Machine-learning estimates, not calculations

HfIr3 (100) on top of NiGe (001) by estimated r2SCAN+rVV10 -> separation work 4.13 J/m²